{"compound": "In0.625Al0.375P/In0.5Ga0.5P on Ge(110)", "method": "ML-HSE06 with spin–orbit coupling", "estimated Eg(In0.5Ga0.5P) [eV]": 1.9}
{"compound": "In0.0625Ga0.9375P0.5625Sb0.4375/InxGa1−xP (x = 0.875) heterostructure on In0.4375Ga0.5625As(001)", "method": "ML-HSE06 with spin–orbit coupling", "estimated Eg(In0.875Ga0.125P) [eV]": 1.4}
{"compound": "AlxGa1−xP (x = 0.5625)/In0.3125Al0.6875As0.0625P0.9375 heterostructure on AlAs(001)", "method": "ML-HSE06 with spin–orbit coupling", "estimated Eg(In0.3125Al0.6875As0.0625P0.9375) [eV]": 2.1}
{"compound": "InxGa1−xAs (x = 0.125)/AlxGa1−xAs (x = 0.375) heterostructure on GaP0.625Sb0.375(001)", "method": "ML-HSE06 with spin–orbit coupling", "estimated Eg(Al0.375Ga0.625As) [eV]": 1.7}
{"compound": "GaAs1−xPx (x = 0.5625)/AlAs1−xPx (x = 0.875) heterostructure on GaAs(001)", "method": "ML-HSE06 with spin–orbit coupling", "estimated Eg(AlAs0.125P0.875) [eV]": 1.9}
{"compound": "In0.5625Al0.1875Ga0.25As/Al0.625Ga0.375As0.3125Sb0.6875 heterostructure on InP(001)", "method": "ML-HSE06 with spin–orbit coupling", "estimated Eg(Al0.625Ga0.375As0.3125Sb0.6875) [eV]": 1.3}
{"compound": "InxGa1−xAs (x = 0.3125)/InxGa1−xAs (x = 0.625) heterostructure on InAs(001)", "method": "ML-HSE06 with spin–orbit coupling", "estimated Eg(In0.625Ga0.375As) [eV]": 0.29}
{"compound": "InxAl1−xSb (x = 0.25)/InAs heterostructure on InAs(110)", "method": "ML-HSE06 with spin–orbit coupling", "estimated Eg(InAs) [eV]": 0.29}
{"compound": "In0.75Ga0.25As/In0.625Al0.375As0.875Sb0.125 on In0.0625Al0.9375Sb(001)", "method": "ML-HSE06 with spin–orbit coupling", "estimated Eg(In0.625Al0.375As0.875Sb0.125) [eV]": 0.54}
{"compound": "In0.25Al0.5625Ga0.1875As/Hg0.6875Cd0.3125S0.8125Te0.1875 on In0.6875Al0.3125As(001)", "method": "ML-HSE06 with spin–orbit coupling", "estimated Eg(Hg0.6875Cd0.3125S0.8125Te0.1875) [eV]": 0.46}
{"compound": "In0.3125Ga0.6875As0.125Sb0.875/HgxCd1−xSe (x = 0.25) heterostructure on GaSb(001)", "method": "ML-HSE06 with spin–orbit coupling", "estimated Eg(Hg0.25Cd0.75Se) [eV]": 0.9}
{"compound": "In0.4375Ga0.5625As/In0.5625Al0.4375P on GaSb(001)", "method": "ML-HSE06 with spin–orbit coupling", "estimated Eg(In0.5625Al0.4375P) [eV]": 1.3}
{"compound": "InxAl1−xSb (x = 0.1875)/GaAs1−xSbx (x = 0.875) heterostructure on GaSb(001)", "method": "ML-HSE06 with spin–orbit coupling", "estimated Eg(GaAs0.125Sb0.875) [eV]": 0.43}
{"compound": "InxGa1−xP (x = 0.25)/Al0.375Ga0.625As0.75Sb0.25 heterostructure on GaAs(001)", "method": "ML-HSE06 with spin–orbit coupling", "estimated Eg(Al0.375Ga0.625As0.75Sb0.25) [eV]": 1.4}
{"compound": "InAs/InAs1−xPx (x = 0.1875) heterostructure on In0.75Al0.25As(001)", "method": "ML-HSE06 with spin–orbit coupling", "estimated Eg(InAs0.8125P0.1875) [eV]": 0.51}
{"compound": "InxGa1−xP (x = 0.5)/In0.25Al0.3125Ga0.4375As0.75P0.25 heterostructure on GaAs(001)", "method": "ML-HSE06 with spin–orbit coupling", "estimated Eg(In0.25Al0.3125Ga0.4375As0.75P0.25) [eV]": 1.7}
{"compound": "Ge1−xSnx (x = 0.0625)/Si1−xSnx (x = 0.09375) heterostructure on Si0.75Ge0.25(110)", "method": "ML-HSE06 with spin–orbit coupling", "estimated Eg(Si0.90625Sn0.09375) [eV]": 0.7}
{"compound": "GaAs1−xPx (x = 0.125)/Hg0.1875Zn0.1875Mg0.625S heterostructure on GaAs(001)", "method": "ML-HSE06 with spin–orbit coupling", "estimated Eg(Hg0.1875Zn0.1875Mg0.625S) [eV]": 3.0}
{"compound": "GaSb/In0.1875Al0.8125As0.3125Sb0.6875 heterostructure on GaSb(001)", "method": "ML-HSE06 with spin–orbit coupling", "estimated Eg(In0.1875Al0.8125As0.3125Sb0.6875) [eV]": 1.5}
{"compound": "AlAs/In0.5625Ga0.4375As0.0625P0.9375 on GaAs(001)", "method": "ML-HSE06 with spin–orbit coupling", "estimated Eg(In0.5625Ga0.4375As0.0625P0.9375) [eV]": 1.8}
{"compound": "InAs1−xPx (x = 0.625)/Hg0.5Mg0.5S0.25Se0.4375Te0.3125 heterostructure on In0.25Ga0.75Sb(001)", "method": "ML-HSE06 with spin–orbit coupling", "estimated Eg(Hg0.5Mg0.5S0.25Se0.4375Te0.3125) [eV]": 1.0}
{"compound": "Si1−xGex (x = 0.375)/Si1−xGex (x = 0.125) heterostructure on Si0.75Ge0.25(001)", "method": "ML-HSE06 with spin–orbit coupling", "estimated Eg(Si0.875Ge0.125) [eV]": 1.0}
{"compound": "In0.75Ga0.25P/Ge on Ge(110)", "method": "ML-HSE06 with spin–orbit coupling", "estimated Eg(Ge) [eV]": 0.7}
{"compound": "In0.625Ga0.375As0.875Sb0.125/Al0.4375Ga0.5625As0.125Sb0.875 heterostructure on GaAs(001)", "method": "ML-HSE06 with spin–orbit coupling", "estimated Eg(Al0.4375Ga0.5625As0.125Sb0.875) [eV]": 0.7}